Estimates from a network trained on simulations:

At the ML-DFT-HSE06 level, an O vacancy in potassium perrhenate (KReO₄) (I4₁/a) (remark: further charges may be stable) shows a transition level ε(+1/0) measured from the VBM of 2.93 eV. According to ML-DFT-PBEsol, Sm₁₀Al₃Co₆Ni₄Sn₂ (Immm) has a shear modulus of 36.0 GPa. At the ML-r²SCAN with HSE06 band edges level, the interface between Sc₅Sn₃ and Ge(001) (remark: this method failed a lab check) shows a Schottky barrier Φn of 0.32 eV. At the ML-r²SCAN+rVV10 level, CoTi₄Te₈ (C2/m) shows a compression modulus of 47.7 GPa. At the ML-r²SCAN+rVV10 level, the Cu₃Au(111)/monolayer MoSSe (S side down) junction shows an unrelaxed work of separation W_sep of 0.85 J/m2. According to ML-DFT-r2SCAN, a neutral Ti vacancy in ordered Ti₀.₈₇₅Zr₀.₁₂₅O₂ (I4̄m2) (μ_Ti at the Ti-rich limit) has an E_f of 13.09 eV. At the ML-DFT-r2SCAN level, La₂Y₃Mg₂ (Cmcm) shows a shear modulus of 20.1 GPa. According to ML-evGW0, CaTi₅O₁₁ (P2₁/c) has an estimated Eg of 4.88 eV.